Predictions of a model fitted to DFT for known or invented materials (not simulated directly):

FeBP glass (atomic ratio Fe:B:P = 4:17:79); ML-DFT (r2SCAN) (remark: a learned potential made the glass); mass per unit volume 3.51 g/cm³